Estimated by a model fitted to DFT

Crystal & Theory & Remark & Work of separation [J/m2] \\
\hline
ZrSi(111) on top of TbTe(100) & surrogate r²SCAN+rVV10 & - & 1.24 \\
SrPd₅(0001) on top of InSb(100) & surrogate r²SCAN+rVV10 & this method failed a lab check: work of separation & 2.69 \\
Fm-3m Au(111) on F-43m ScAuSn(110) & surrogate r²SCAN+rVV10 & this method failed a lab check: work of separation & 2.48 \\
Cmcm ZrTe5(010) on P63mc PbI2(0001) & surrogate r²SCAN+rVV10 & this method failed a lab check: work of separation & 0.18 \\
P63/mmc Ti2GaC(0001) on R-3 CaSnO3(01-12) & surrogate r²SCAN+rVV10 & this method failed a lab check: work of separation & 3.25 \\
VIr₃(100) on top of HfMo₂(100) & surrogate r²SCAN+rVV10 & - & 6.03 \\
V(110) on top of Cs(110) & surrogate r²SCAN+rVV10 & - & 0.84 \\
Cd(0001) on Mo2C(111) (ζ-Fe2N structure) & surrogate r²SCAN+rVV10 & this method has passed no lab check, and failed one on pairs that react & 2.21 \\